Neural-network predictions for possibly hypothetical materials (not first-principles results)

ML-r²SCAN+rVV10 run on bilayer CuC2NH2I (remark: this method failed a lab check) finished: ideal work of separation = 0.254 J/m^2
ML-r²SCAN+rVV10 run on 2L-TaSe2 (remark: this method failed a lab check) finished: ideal work of separation = 0.359 J/m^2
ML-r²SCAN+rVV10 run on 2L-ScHCl (remark: this method failed a lab check) finished: ideal work of separation = 0.232 J/m^2
ML-r²SCAN+rVV10 run on 2L-Sb4Te3Se3 (remark: this method failed a lab check) finished: ideal work of separation = 0.310 J/m^2
ML-r²SCAN+rVV10 run on 2L-AcSbS4 (remark: this method failed a lab check) finished: ideal work of separation = 0.323 J/m^2
ML-r²SCAN+rVV10 run on 2L-Nb2PdS6 (remark: this method failed a lab check) finished: ideal work of separation = 0.350 J/m^2
ML-r²SCAN+rVV10 run on 2L-Sc2Ge4O11 (remark: this method failed a lab check) finished: ideal work of separation = 0.412 J/m^2
ML-r²SCAN+rVV10 run on 2L-TaNi2TeSe (remark: this method failed a lab check) finished: ideal work of separation = 0.366 J/m^2
ML-r²SCAN+rVV10 run on bilayer Bi2Se3 (remark: this method failed a lab check) finished: ideal work of separation = 0.287 J/m^2
ML-r²SCAN+rVV10 run on bilayer CuTe (remark: this method failed a lab check) finished: ideal work of separation = 0.344 J/m^2
ML-r²SCAN+rVV10 run on 2L-HfSBr (remark: this method failed a lab check) finished: ideal work of separation = 0.262 J/m^2
ML-r²SCAN+rVV10 run on bilayer ZrTe3 (remark: this method failed a lab check) finished: ideal work of separation = 0.376 J/m^2